Machine-learning estimates, not calculations

Ca (111) deposited on NiSi (210); estimated r2SCAN+rVV10 (remark: this method has passed no lab check, and failed one on pairs that react); ideal work of separation: 2.6 J m⁻²
Fm-3m Al(100) on P-3m1 SrZn2P2(0001); estimated r2SCAN+rVV10 (remark: this method failed a lab check: work of separation); ideal work of separation: 0.98 J m⁻²
LaSe (100) [Fm-3m] grown on ScF₃ (110) [Pm-3m]; estimated r2SCAN+rVV10 (remark: this method failed a lab check: work of separation); ideal work of separation: 0.75 J m⁻²
Pb₂OClF (111) [Cmme] grown on Ba₂CaWO₆ (110) [I4/m]; estimated r2SCAN+rVV10; ideal work of separation: 0.83 J m⁻²
Ta₂N (0001) [P-31m] grown on Mo (110) [Im-3m]; estimated r2SCAN+rVV10; ideal work of separation: 6.26 J m⁻²
ZrB₂ (10-11) [P6/mmm] grown on RuAl₂ (001) [Fddd]; estimated r2SCAN+rVV10 (remark: this method failed a lab check: work of separation); ideal work of separation: 3.37 J m⁻²
P63mc InN(11-20) on P-4m2 Ga2AsP(100) [zincblende (110)]; estimated r2SCAN+rVV10; ideal work of separation: 1.4 J m⁻²
Im-3m Cr(100) on I4/mcm CuAl2(101); estimated r2SCAN+rVV10; ideal work of separation: 3.04 J m⁻²
InF₃ (01-12) [R-3c] grown on Bi₂GeTe₄ (0001) [R-3m]; estimated r2SCAN+rVV10; ideal work of separation: 0.28 J m⁻²
P-31m BaSb2O6(10-11) on R-3m NaErS2(10-11); estimated r2SCAN+rVV10; ideal work of separation: 0.9 J m⁻²
YCu₅ (11-21) [P6/mmm] grown on RbPrSe₂ (10-14) [R-3m]; estimated r2SCAN+rVV10 (remark: this method failed a lab check: work of separation); ideal work of separation: 1.12 J m⁻²
YB₁₂ (111) [Fm-3m] grown on Ti (0001) [P6₃/mmc]; estimated r2SCAN+rVV10; ideal work of separation: 8.67 J m⁻²
PbS (100) [Fm-3m] grown on RuSi (100) [P2₁3]; estimated r2SCAN+rVV10; ideal work of separation: 1.36 J m⁻²
In (001) [I4/mmm] grown on HfRu (111) [Pm-3m]; estimated r2SCAN+rVV10; ideal work of separation: 3.32 J m⁻²
CuS (0001) [P6₃/mmc] grown on NaI (100) [Fm-3m]; estimated r2SCAN+rVV10 (remark: this method failed a lab check: work of separation); ideal work of separation: 0.43 J m⁻²
Pmmn CuTe(001) on C2/m CuAl(10-1); estimated r2SCAN+rVV10; ideal work of separation: 0.86 J m⁻²
Pm-3m ScPt(111) on Cmcm LaRh(010); estimated r2SCAN+rVV10; ideal work of separation: 2.26 J m⁻²
Dy (10-10) [P6₃/mmc] grown on ErMg (100) [Pm-3m]; estimated r2SCAN+rVV10; ideal work of separation: 2.16 J m⁻²
Fm-3m YB12(111) on Pmmn Cu3Al(100); estimated r2SCAN+rVV10; ideal work of separation: 3.94 J m⁻²
InTe (100) [Fm-3m] grown on Mo₂N (001) [I4₁/amd]; estimated r2SCAN+rVV10; ideal work of separation: 1.89 J m⁻²
YbSi₂ (11-20) [P6/mmm] grown on Rb₂SnCl₆ (111) [Fm-3m]; estimated r2SCAN+rVV10 (remark: this method failed a lab check: work of separation); ideal work of separation: 0.59 J m⁻²
SrO₂ (001) [I4/mmm] grown on ZnAl₂S₄ (100) [Fd-3m]; estimated r2SCAN+rVV10; ideal work of separation: 0.33 J m⁻²
ScSb (100) [Fm-3m] grown on Ta₂B (001) [I4/mcm]; estimated r2SCAN+rVV10; ideal work of separation: 3.31 J m⁻²
PtCoO₂ (11-20) [R-3m] grown on NiTe₂ (0001) [P-3m1]; estimated r2SCAN+rVV10; ideal work of separation: 1.32 J m⁻²
La₂O₂S (0001) [P-3m1] grown on TiS₂ (0001) [P-3m1]; estimated r2SCAN+rVV10; ideal work of separation: 0.44 J m⁻²
Pt (100) [Fm-3m] grown on HfSi₂ (010) [Cmcm]; estimated r2SCAN+rVV10; ideal work of separation: 5.32 J m⁻²
Ni₃Sn₄ (20-1) [C2/m] grown on MgTe₂ (110) [Pa-3]; estimated r2SCAN+rVV10 (remark: this method failed a lab check: work of separation); ideal work of separation: 1.41 J m⁻²
I-42d CuGaSe2(110) on Pnma GdGaO3(100); estimated r2SCAN+rVV10; ideal work of separation: 1.22 J m⁻²
CuAl (11-2) [C2/m] grown on SrS (100) [Fm-3m]; estimated r2SCAN+rVV10 (remark: this method failed a lab check: work of separation); ideal work of separation: 0.9 J m⁻²
P6222 TaGe2(10-10) on Pbcn W2C(010); estimated r2SCAN+rVV10; ideal work of separation: 4.25 J m⁻²
Lu (0001) [P6₃/mmc] grown on MnAl (001) [P4/mmm]; estimated r2SCAN+rVV10; ideal work of separation: 3.29 J m⁻²
Au (100) [Fm-3m] grown on KN₃ (001) [I4/mcm]; estimated r2SCAN+rVV10 (remark: this method failed a lab check: work of separation); ideal work of separation: 0.41 J m⁻²